- a-Al<sub>0.7</sub>Ca<sub>0.3</sub>O<sub>1.35</sub> gate dielectric on 4H-SiC: ML-r2SCAN with hybrid band edges (remark: a learned potential made the glass; this method failed a lab check) conduction-band offset (Al<sub>0.7</sub>Ca<sub>0.3</sub>O<sub>1.35</sub> minus 4H-SiC) 0.78 eV
- ZrGe glass (atomic ratio Zr:Ge = 39:61): ML-r2SCAN with HSE06's shift (remark: a learned potential made the glass; this method failed a lab check) predicted Tauc-plot optical bandgap 2.25 eV
- Sc3Bi2Te (P-3m1), (0001) surface: ML-r2SCAN work function φ 4.12 eV
- SiSbSeS glass (atomic ratio Si:Sb:Se:S = 22:11:18:49): ML-HSE06 (remark: a learned potential made the glass) predicted band gap (tail states excluded) 2.96 eV
- Cs2K2SrGe2Cl10 (C2/m): ML-r2SCAN+rVV10 effective mass (holes) 1.11 m₀
- cubic MnRh<sub>2</sub>S<sub>4</sub>(211) surface (#227): ML-r2SCAN IP 5.25 eV
- orthorhombic Ga<sub>2</sub>S<sub>3</sub> (gallium sesquisulfide) (#36), (130) slab: ML-r2SCAN+rVV10 IP 6.59 eV
- orthorhombic TiSi(110) deposited on rhombohedral B<sub>6</sub>P(10-11): ML-r2SCAN+rVV10 with HSE06 band edges (remark: this method failed a lab check) barrier height Φ<sub>Bn</sub> 1.29 eV
- tetragonal Mn<sub>2</sub>Be<sub>4</sub>Pd<sub>3</sub>S<sub>12</sub> (#115): ML-r2SCAN plasma frequency ω<sub>p</sub> 1.43 eV
- rhombohedral Bi<sub>4</sub>Se<sub>3</sub>(0001) on zircon-type HfSiO<sub>4</sub>(110): ML-r2SCAN+rVV10 (remark: this method failed a lab check) ideal work of separation 0.27 J/m²
- Zr<sub>2</sub>Si on ZnO(0001): ML-r2SCAN with HSE06 band edges (remark: this method failed a lab check) barrier height Φ<sub>Bn</sub> -0.54 eV
- Ti<sub>3</sub>C<sub>2</sub>Cl<sub>2</sub> contact to 1L-WSSe (Se side down): ML-r2SCAN+rVV10 unrelaxed work of separation W<sub>sep</sub> 0.29 J/m²
- trigonal AcGeSbO<sub>6</sub> (#163): ML-HSE06 predicted E<sub>gap</sub> 5.29 eV
- delta-dinickel silicide, Ni_Si–Si_Ni double antisite, charge: 0: ML-r2SCAN formation energy of a close antisite pair 2.40 eV
- YScTe4P2Se4 (P-1): ML-r2SCAN and r2SCAN+rVV10 low-frequency dielectric constant 12.2
- trigonal Co<sub>5</sub>Ni<sub>7</sub>AgRu<sub>2</sub>Pt<sub>2</sub>(0001) surface (#156): an ML model of the study of adsorption in HSE06+D4 (starting from r2SCAN's structures) HSE06+D4 adsorption energy of hydrogen -0.15 eV